At the ML-r2SCAN level, P and K on each other's sites in K6Rb2VPN2O6 (P-1) (charge: 0) shows an antisite pair formation energy (nearby sites) of 3.51 eV.
According to ML-HSE06 with spin–orbit coupling, the interface of InxGa1−xSb (x = 0.1875) with In0.25Al0.5625Ga0.1875As0.5625Sb0.4375, pseudomorphic on GaSb(001) (remark: this method failed a lab check) has a VBO (In0.1875Ga0.8125Sb − In0.25Al0.5625Ga0.1875As0.5625Sb0.4375) of 0.52 eV.
According to ML-r2SCAN+rVV10, Li2H27C30NO18 (P-1) has a me* of 10.9 m0.
At the ML-HSE06 level, triclinic GaCr(BF4)F2 (P1) shows a high-frequency dielectric constant of 2.22.
According to ML-r2SCAN, the tetragonal Li2GaInSb2(110) surface (I-42d) has an ionization potential of 4.07 eV.
According to ML-r2SCAN with HSE06's shift, (SiO2)0.4(PbO)0.38(HfO2)0.22 glass (remark: a learned potential made the glass; this method failed a lab check) has an estimated Tauc gap energy ET of 4.06 eV.
At the ML-r2SCAN level, hexagonal Sc2MgC (P6_3/mmc) shows a bulk elastic modulus of 66 GPa.
At the ML-r2SCAN+rVV10 level, monoclinic NaPdCl3 (C2/m) shows an effective hole mass of 4.5 m0.
According to ML-r2SCAN+U, beta-NiB4O7 has an effective hole mass of 4.2 m0.
At the ML-r2SCAN+rVV10 level, triclinic Na2ZnSb(SH)S3 (P-1) shows a me* of 1.00 m0.
At the ML-r2SCAN level, a MoNi3/ZnO(000-1) stack shows an interfacial energy of 1.97 J/m2.
According to ML-r2SCAN with HSE06 band edges, an oxygen self-interstitial in monoclinic Sn2VO4F (P2/m) (growth conditions most conducive to defect formation) (remark: further charges may be stable) has a formation energy with the Fermi level at midgap of 1.53 eV.
According to ML-r2SCAN, tetragonal AgGa3P2Se2 (P-4m2) has a formation energy from the elements of -0.50 eV/atom.
According to ML-HSE06, K5MoSbSe8 (P-3m1) has an estimated bandgap of 0.98 eV.
At the ML-r2SCAN level, monoclinic Mg8Zn2Ge (C2/m) shows a bulk elastic modulus of 46.1 GPa.
At the ML-r2SCAN on a learned potential's paths level, plutonium vacancy migration in rhombohedral Pa2PuO7 (R-3m) (ion charge: 2, path: the easiest) shows a migration barrier Em of 3.35 eV.
At the ML-r2SCAN level, the monoclinic Sr2Ag2ZrS5(001) surface (C2/m) (from the bulk band edges) shows an ionization potential of 4.95 eV.
At the ML-r2SCAN level, monoclinic Ta2V2PtC3 (P2) shows a room-temperature resistivity of 55 μΩ cm.
According to ML-r2SCAN, the monoclinic LiYO2(101) surface (C2/c) (from the bulk band edges) has an ionization potential of 5.30 eV.
According to ML-r2SCAN, MnZnCd2Te4 (I-42m) has a r2SCAN electronic dielectric constant of 7.35.
At the ML-r2SCAN, from the Fermi surface level, tetragonal YRhGa3Ge (I4/mmm) shows a direction-averaged plasma frequency of 4.19 eV.
According to ML-r2SCANh, Na3Li6Be6As7 (P2/c) has a formation energy from the elements of -0.64 eV/atom.
At the ML-r2SCAN level, monoclinic Y2Fe14Si3C2 (C2/m) shows a formation energy from the elements of -0.18 eV/atom.
According to ML-r2SCAN+rVV10, BL AgNbAs2Se6 (remark: this method failed a lab check) has an ideal work of separation of 0.311 J/m2.